Crystal, Symmetry, Case, Functional, Remark, Result
AsPPd, C2/c, -, ML-GW (G₀W₀@HSE06), -, estimated energy band gap 0.59 eV
Rh5Ir4Ge, P4/mmm, -, ML-r2SCAN, -, formation energy per atom -0.07 eV per atom
LiBi2RhS6, P-1, -, ML-HSE06, -, estimated energy band gap 1.15 eV
amorphous Sn0.46Ge0.4Zn0.14Ox, -, -, ML-r2SCAN, a learned potential made the glass, static relative permittivity 11.9
Ir (001) on top of HfSiO4 (101) (zircon structure), -, -, ML-r2SCAN+rVV10 with HSE06 band edges, -, Schottky barrier height for electrons 3.95 eV
Al with O in solid solution (700 K), -, -, ML-r2SCAN, -, grain boundary segregation free energy -0.31 eV
CsCuCdO2, Cmme, -, ML-HSE06, -, estimated energy band gap 2.81 eV
Ti3Au on top of ZnSe (001), -, -, ML-r2SCAN with HSE06 band edges, this method failed a lab check, Schottky barrier height for electrons 0.98 eV
Nb3O24Sc11, "P1, #1", substitutional nickel impurity at the niobium site (NiNb), ML-HSE06, further charges may be stable, (0/-) level relative to the valence band maximum 0.89 eV
amorphous Zr57Ti25Hf18 oxide, -, -, ML-r2SCAN with HSE06's shift, a learned potential made the glass; this method failed a lab check, estimated Tauc optical gap 4.38 eV
As4TiW, "P-6m2, #187", (11-23) surface, an ML model of the study of adsorption in HSE06+D4 (starting from r2SCAN's structures), -, ΔE_H* (HSE06+D4) -0.68 eV
LaBCO (Ba2LaCu3O7), "P4mm, #99", -, ML-r2SCAN, -, estimated energy band gap 0.00 eV
amorphous Si0.75Ta0.25Ox, -, -, an ML model of a learned potential, -, density 3.40 g/cm^3
Br6CdOs, "C2/m, #12", -, ML-HSE06, -, estimated energy band gap 1.50 eV
"cubic Sr3BiN (110)/cubic C (100) junction, fit 3", -, -, ML-r2SCAN+rVV10 with HSE06 band edges, -, valence band offset of Sr3BiN with respect to C 1.68 eV
In7Si3, "P-6m2, #187", -, ML-PBEsol, -, formation energy per atom 0.12 eV per atom
W (110) on top of Y-terminated YB2 (0001) (aluminium diboride structure), -, -, ML-r2SCAN+rVV10, this method failed a lab check, W_sep 3.59 J/m²
KSbSe6Zr2, "P-31m, #162", -, ML-r2SCAN, -, effective hole mass 1.06 m₀
Gd2CaCoO6, R-3, -, ML-r2SCAN+U, -, estimated energy band gap 1.75 eV
Ga2Hf2Pt, "P4/mbm, #127", (110) surface, ML-r2SCAN, -, DFT-r2SCAN adsorption energy of atomic hydrogen -1.00 eV
AgAl2Zr, "P4/mmm, #123", -, ML-r2SCAN, -, estimated energy band gap 0.00 eV
B6GaO18Sr6Y, "Pmmn, #59", -, ML-r2SCANh, -, high-frequency dielectric constant 2.97
Zn3BeS4, P-43m, -, ML-HSEsol, -, formation energy per atom -1.01 eV per atom
triclinic Mg2V2O7 (001) covered by cubic Pb (111), -, -, ML-r2SCAN+rVV10 with HSE06 band edges, this method failed a lab check, Schottky barrier height for electrons 0.40 eV